A fitted model's guesses for real and hypothetical materials

[an ML model of a dielectric-dependent hybrid + SOC] junction between β-(Al0.25Ga0.75)2O3 and β-Al0.75In0.25GaO3 on a (−201) β-Al0.75In0.5Ga0.75O3 substrate (remark: this method failed a lab check): CBO (β-Al0.75In0.25GaO3 − β-Al0.5Ga1.5O3) = 0.23 eV
[ML-r²SCAN] interface between Hf2Pd and diamond(111): interfacial energy γ = 2.39 J/m²
[ML-r²SCAN+rVV10] monolayer SnO on CoSi2(111): rigid work of separation = 1.21 J/m²
[ML-r²SCAN+rVV10, from the Fermi surface] Dy2SbO2 (I4/mmm): ⟨ħω_p⟩ = 4.89 eV
[ML-r²SCAN] BaZn2InGa3Ge4 (F-43m): shear modulus G = 27.1 GPa
[ML-r²SCAN] CaZn2Th8O19 (P-1): average electron effective mass = 0.99 m0
[ML-r²SCAN] Ti8NiAg3 (P4/mmm): plasma frequency = 3.23 eV
[ML-r²SCAN+rVV10 with HSE06 band edges] cubic MgSe(100)/monoclinic TiS3(001): VBO (MgSe − TiS3) = 0.43 eV
[ML-r²SCAN] NaAsSe2 (Cc): formation enthalpy = -0.63 eV/atom
[ML-r²SCAN+U] Ru2AgFeO6 (P21/c), (010) slab, from the bulk band edges: valence band maximum below the vacuum level = 5.48 eV
[ML-HSE06 + SOC] In0.625Al0.25Ga0.125As/In0.5Al0.5As on InP(001) (remark: this method failed a lab check): CBO (In0.5Al0.5As − In0.625Al0.25Ga0.125As) = 0.33 eV
[ML-r²SCAN] interface between ErSi and AlN(000-1): interfacial energy γ = 1.88 J/m²